{"formula": "orthorhombic Cu3PtTi2", "sg": "Fddd", "xc": "ML-DFT (r2SCAN)", "ħω_p (intraband, unscreened) [eV]": 2.38}
{"formula": "rhombohedral Al2Nb4Zr6C2N5", "sg": "R-3", "xc": "ML-DFT (r2SCAN)", "ħω_p (intraband, unscreened) [eV]": 2.87}
{"formula": "AlIn6Ga3Ni4Sn18", "sg": "P4/mmm", "xc": "ML-DFT (r2SCAN)", "ħω_p (intraband, unscreened) [eV]": 4.99}
{"formula": "hexagonal Zr5Sr", "sg": "P6/mmm", "xc": "ML-DFT (r2SCAN)", "ħω_p (intraband, unscreened) [eV]": 2.90}
{"formula": "orthorhombic Zn5Tb4Ge6", "sg": "Cmc21", "xc": "ML-DFT (r2SCAN)", "ħω_p (intraband, unscreened) [eV]": 1.52}
{"formula": "Ba8Cu2Bi", "sg": "C2/m", "xc": "ML-DFT (r2SCAN)", "ħω_p (intraband, unscreened) [eV]": 1.46}
{"formula": "monoclinic NbZr5C5", "sg": "C2/m", "xc": "ML-DFT (r2SCAN)", "ħω_p (intraband, unscreened) [eV]": 3.51}
{"formula": "tetragonal Pd2Ti4La", "sg": "P4/nmm", "xc": "ML-DFT (r2SCAN)", "ħω_p (intraband, unscreened) [eV]": 3.22}